ML-r2SCAN+rVV10 gives YAlO3(100) with a cubic LaAlO3(110) overlayer (remark: this method failed a lab check) a work of separation W_sep of 3.6 J/m².

an ML model of a learned potential gives As50S25Si18Ge7 glass a volumetric mass density of 3.4 g/cm³.

ML-HSE06 hybrid DFT predicts that ZnY2SrS5 (space group I4/mcm, No. 140) has an estimated E_gap of 2.2 eV.

ML-r2SCAN+rVV10 gives ScAl3(111) with an Y2O3(110) overlayer, fit 3 (remark: this method failed a lab check) a work of separation W_sep of 1.3 J/m².

ML-r2SCAN meta-GGA predicts that PdCo2Fe (space group P4/mmm, No. 123) has a ΔH_f of 0.0 eV/atom.

ML-HSE06 with spin–orbit coupling predicts that the junction between Hg0.3125Zn0.4375Mg0.25S and GaAs on a (110) In0.5625Ga0.4375P substrate (remark: this method failed a lab check) has a conduction band step from the first layer to the second layer of 0.3 eV.

ML-r2SCAN+rVV10 predicts that Ti5RbC6 (space group P6_3/mmc, No. 194) has a modulus of rigidity of 86 GPa.

ML-r2SCAN+rVV10 gives the neutral point defect Va_Te in HfTe6 (space group C2/m, No. 12) (Te-rich) a ΔE_f of 0.7 eV.

ML-r2SCAN+rVV10 with HSE06 band edges predicts that P21/m HfS3(001) on Fd-3m Ge(100) has a valence band step from the substrate to the film of -1.4 eV.

ML-r2SCAN with HSE06 band edges predicts that the point defect Al_C in LiB13C2 (space group Imma, No. 74) (remark: further charges may be stable) has a (−1/0) defect level above the top of the valence band of 2.2 eV.

ML-r2SCAN meta-GGA gives the (101) surface of Sr3GaO5 (space group I422) a VBM depth below vacuum of 4.6 eV.

ML-r2SCAN+rVV10 gives SnO2(100) with a Li(110) overlayer (remark: this method failed a lab check) a work of separation W_sep of 3.5 J/m².